Estimated by a model fitted to DFT

With surrogate HSE06 hybrid DFT, we obtain for interstitial fluorine paired with interstitial carbon in monoclinic HfO2 (remark: shallow levels aren't counted) a transition level (+3/+1) above Ev of 2.93 eV.
Calculations on Cl on C's site next to S on C's site in 4H-SiC [P63mc] with ML-estimated HSE06 hybrid DFT (remark: shallow levels aren't counted) yield a donor level (+1/0) above Ev of 2.89 eV.
With estimated HSE06 hybrid DFT, we obtain for strontium at the silicon position paired with fluorine at the oxygen position in α-quartz SiO2 (remark: shallow levels aren't counted) an acceptor level (0/-1) above Ev of 2.23 eV.
Calculations on Se on O's site next to interstitial Co in MgO [Fm-3m] with surrogate HSE06 hybrid DFT (remark: shallow levels aren't counted) yield a double donor level (+2/+1) above Ev of 3.08 eV.